Estimates, from a fitted model

Columns: ML-estimated enthalpy of formation [eV per atom]; ML-estimated volume per atom [Å³]; ML-estimated room-temperature thermal conductivity [W/(cm K)]; ML-estimated characteristic Debye temperature [K]
Ag<sub>8</sub>Te<sub>6</sub>Ti = -0.25, 25, 0.00297, 150
LaNb6ScO18 = -3.1, 12.4, 0.0151, 480
H<sub>6</sub>N<sub>7</sub>Na<sub>3</sub>Sn<sub>3</sub> = -0.17, 12.6, 0.0401, 340
Ti3Ni2 (P-3m1) = -0.31, 14.5, 0.091, 400
Ga<sub>7</sub>N<sub>3</sub>Si<sub>3</sub> = -0.30, 15.3, 0.216, 400
Ag<sub>2</sub>BeF<sub>4</sub> (R-3) = -2.1, 13.2, 0.0090, 200
Bi<sub>4</sub>Li<sub>17</sub> = -0.52, 18.7, 0.161, 260
Br<sub>4</sub>CuK<sub>2</sub> = -1.4, 32, 0.0101, 140